Machine-learning estimates for possibly hypothetical materials.

Calculations on TaI3 (C2/m) with ML-HSE06 yield a high-frequency relative permittivity of 6.2.
With ML-r2SCAN, we obtain for a pair of Ba_Rh and Rh_Ba antisite defects in BaLa2Al12Rh3 (C2/m) (charge: 0) a ΔE for site exchange of a nearby atom pair of 4.7 eV.
Calculations on the (11-20) surface plane of Gd3LuHf4O14 (R-3m) with ML-r2SCAN yield an ionization potential of 5.5 eV.
With ML-r²SCAN with HSE06's shift, we obtain for amorphous Al0.59Ti0.32Nb0.09O1.75 (remark: a learned potential made the glass; this method failed a lab check) an estimated Tauc gap of 4.3 eV.
With ML-r2SCAN, we obtain for NbAl3Fe2Ir2 (R3m) a heat of formation of -0.6 eV atom⁻¹.
With ML-r2SCAN, we obtain for crystalline Nb3CdN4 deposited on HfO2, with 2 interfacial O atoms per nm² (remark: a learned potential made the glass) an unrelaxed W_sep of 3.5 J/m2.
With ML-r2SCAN, we obtain for Hf8Ga3Ge9Os16 (Cmmm) a plasma frequency of 2.8 eV.
Calculations on amorphous Hf47Zr39Al14 oxynitride with 43% N with ML-r²SCAN with HSE06's shift (remark: a learned potential made the glass; this method failed a lab check) yield an estimated Tauc gap of 3.3 eV.